Learned estimates of DFT results for known or invented materials (not first-principles results):

Calculations on NiZnSn2As4 (I-4) with ML-r2SCAN yield a peak electromechanical coupling k² of the shear thickness mode of 0.3 %. With ML-r2SCANh, we obtain for Re2Mg3H18 (P-3, no. 147) a magnetic moment per atom of 0.000 Bohr magnetons per atom. Calculations on Sn_Ga in Ga4ZnAs4S (R3m, no. 160) with ML-DD-RSH-CAM (remark: further charges may be stable) yield a transition level ε(0/+) measured down from the CBM of 0.02 eV. Calculations on F_Se in GaPSe4 (P-42c, no. 112) with ML-HSE06 (remark: further charges may be stable) yield a transition level ε(0/+) measured down from the CBM of 1.79 eV.